Machine-learning estimates, not calculations

4H SiC (11-20) covered by cubic YAg (110) by ML-r²SCAN+rVV10 (remark: this method failed a lab check: work of separation) → ideal work of separation (W_sep) 2.65 J/m²
tetragonal Pb2ZrTiO6 (100) [perovskite (110)] covered by cubic Y2C3 (110) by ML-r²SCAN+rVV10 (remark: this method failed a lab check: work of separation) → ideal work of separation (W_sep) 2.53 J/m²
tetragonal Sr2Nb5O9 (001) covered by orthorhombic Pt2Ge3 (100) by ML-r²SCAN+rVV10 → ideal work of separation (W_sep) 1.46 J/m²
cubic ScNiSb (110) covered by cubic LiAlGe (110) by ML-r²SCAN+rVV10 → ideal work of separation (W_sep) 2.17 J/m²
Pbcn Mo2C(010) on Pm-3m YbIn(111) by ML-r²SCAN+rVV10 → ideal work of separation (W_sep) 3.12 J/m²
hexagonal NbGe2 (0001) covered by cubic VN (100) by ML-r²SCAN+rVV10 → ideal work of separation (W_sep) 2.03 J/m²
tetragonal CuInSe2 (101) covered by tetragonal CdSnP2 (101) by ML-r²SCAN+rVV10 → ideal work of separation (W_sep) 0.87 J/m²
rhombohedral Y2C (0001) covered by cubic YAg (110) by ML-r²SCAN+rVV10 → ideal work of separation (W_sep) 1.81 J/m²